Estimated by a model fitted to DFT

Compound	Symmetry	Case	Method	Result
diamond (C)	-	Cr interstitial adjacent to the C monovacancy	ML-HSE06	defect-pair binding energy for v_C(-1) + Cr_i(-1) → v_C–Cr_i(-2) 7.87 eV
diamond-cubic Ge	Fd-3m	In atom occupying a Ge site paired with an extra, interstitial Be atom	estimated HSE06	defect-pair binding energy for In_Ge(-1) + Be_i(0) → In_Ge–Be_i(-1) 0.25 eV
β-Ga2O3	-	W at a site normally held by Ga and interstitial Ga on neighbouring sites	surrogate HSE06	charge-conserving binding energy for W_Ga(0) + Ga_i(+1) → W_Ga–Ga_i(+1) 0.88 eV
Y3Al5O12	Ia-3d	C interstitial [0], garnet	estimated HSE06	energy barrier for diffusion (excluding formation) 1.8 eV
bixbyite In2O3	Ia-3	Ta in place of one In atom beside C substituting for O	ML-predicted HSE06	binding energy of the +1 complex 0.5 eV
SiC	F-43m	vacancy-mediated calcium diffusion, 3C, on Si's site, paired with a vacancy of Si, charge +2	ML-estimated r2SCAN	migration barrier 5.61 eV
BeO	P63mc	Re atom at an interstitial site, q = +2, wurtzite	ML-estimated r2SCAN	activation energy for migration 1.86 eV
InGaZnO4	P2/m	substitutional Si on the Zn site directly beside Hf occupying one Zn site, an ordered alloy	ML-estimated HSE06	equilibrium binding energy at mid-gap -0.93 eV